formula; symmetry; method; result
Zn4PSe2I; I-42m; ML-DFT-r2SCAN; compression modulus 56 GPa
Ta5B6/silicon (110), with Cl segregated at the interface; -; ML-DFT-r2SCAN; specific interface energy γi 1.31 J m⁻²